Compound & Space group & System & Method & Surface energy [J/m2] \\
\hline
monoclinic Au$_{2}$Cu$_{5}$(40$\bar{1}$) surface & C2/m & - & ML-r2SCAN meta-GGA & 1.34 \\
tetragonal Au$_{2}$RhGa$_{2}$Nb(103) surface & P4/mmm & - & ML-r2SCAN meta-GGA & 1.18 \\
orthorhombic BeSrRb$_{2}$H$_{6}$(100) surface & Pmc2$_{1}$ & - & ML-r²SCAN+rVV10 & 0.43 \\
TaZnAl2 & I-4m2 & (101) surface & ML-r2SCAN meta-GGA & 2.03 \\